# Approximate values from a learned model for possibly hypothetical materials (not first-principles results)

With ML-PBEsol, we obtain for TaRh3 (Fm-3m, #225) a bulk modulus of 291 GPa. Calculations on MgPd7 (I4/mmm, #139) with ML-r2SCAN yield a bulk modulus of 165 GPa. Calculations on In31WTe16Se32 (Cm, #8) with ML-r2SCAN+rVV10 yield a bulk modulus of 19.5 GPa. With ML-r2SCAN, we obtain for Hf3Si8Ni5N2 (C2, #5) a bulk modulus of 184 GPa. With ML-r2SCAN, we obtain for TcGaSi (I4/mmm, #139) a bulk modulus of 196 GPa. Calculations on CoNi4Cu11 (P4/mmm, #123) with ML-r2SCAN yield a bulk modulus of 181 GPa. With ML-r2SCAN, we obtain for SrN4 (Pnma, #62) a bulk modulus of 47.5 GPa. With ML-r2SCAN, we obtain for SrAgGe2 (Pnma, #62) a bulk modulus of 58 GPa.